crystal; symmetry; functional; remark; band gap pressure coefficient [meV/GPa]
Sr₂InNbO₆; P2₁/c, No. 14; ML-r2SCAN; -; 27
Si₂₄H₁₄Ge₄; P1̄, No. 2; ML-r²SCAN+rVV10; -; -90
YF₃; Cmmm, No. 65; ML-r2SCAN; -; 32
NiVO₃; P1̄, No. 2; ML-r²SCAN+U; -; -10
BaBi₃B₃O₁₀; P1̄, No. 2; ML-r²SCAN+U; -; -23
HfSn₃Pt₄O₁₆; C2/c, No. 15; ML-r2SCAN; -; 27
CoBaF₅; C2/c, No. 15; ML-r²SCAN+U; -; -4
KLaSn₃Se₅; R3m, No. 160; ML-r2SCAN; -; -31
Tl3SnSb6WO22; Pc; ML-r2SCAN; -; 29
cryolite-type K₃ErF₆; P2₁/c, No. 14; ML-r2SCAN; 4f levels left out; 123
Ba₂Rh₃O₈; P31m, No. 157; ML-r2SCAN; -; -4
vacancy-ordered double perovskite K₂PdBr₆; -; ML-r²SCAN+rVV10; -; -141
FeZn(OH)3Cl; P21/m; ML-r²SCAN+rVV10; -; 31
CsCaF₃; R3, No. 146; ML-r2SCAN; -; 132
Ag₂GaSbSe₄; Pmn2₁, No. 31; ML-r2SCAN; -; -42
Lu₃AsS₃; Cm, No. 8; ML-r²SCAN+rVV10; -; -68
Zn₂ScO₂(BO₃); Pbam, No. 55; ML-r2SCAN; -; 20
ordered Sr₀.₅Ca₀.₅ZnCl₄; Pbcn, No. 60; ML-r²SCAN+rVV10; -; 52
Zn₂GaAsN₄; Pmn2₁, No. 31; ML-r2SCAN; -; 35
Cs2GeAs2; Ibam; ML-r²SCAN+rVV10; -; -14
Ti₃Mn₂CO₉; R3c, No. 161; ML-r²SCAN+U; -; -18
Ga₁₂H₁₀N₂S₂; P2₁, No. 4; ML-r²SCAN+rVV10; -; -49
MnCr₂O₆; P1̄, No. 2; ML-r²SCAN+U; -; -6
KAlTe₃; P4/mmm, No. 123; ML-r²SCAN+U; -; -43
Zn2MnTaO6; P1; ML-r²SCAN+U; -; -24
RbNb(AsO4)2; P-3m1; ML-r2SCAN; -; 8
Ag4Te6Ir2S5O15; C2/c; ML-r²SCAN+rVV10; -; -19
Zn₂GaNbO₆; C2/c, No. 15; ML-r2SCAN; -; 13
In₃AgGeS₆; Cmcm, No. 63; ML-r2SCAN; -; 4
Sr4Al6O12S; I-43m; ML-r2SCAN; -; 55
ordered Hf₀.₅Ti₀.₅VPb₂O₇; Cc, No. 9; ML-r²SCAN+U; -; -32
C₂₂H₄₂Ge₂; P1̄, No. 2; ML-r²SCAN+rVV10; -; -21